Within ML-DFT (r2SCAN), Sn<sub>2</sub>Cd<sub>4</sub>Ta<sub>5</sub> (P-1) is found to have a N(E<sub>F</sub>) including spin-orbit coupling of 0.426 per eV per atom.

Within ML-r2SCAN+U+rVV10, Cu2CoCl5 (Cm) is found to have a N(E<sub>F</sub>) including spin-orbit coupling of 0.389 per eV per atom.